Estimates for ideal, clean interfaces

Calculations on the Pd3B(001)/LaCuO3(10-14) interface with estimated r2SCAN+rVV10 yield a work of separation of 2.56 J/m².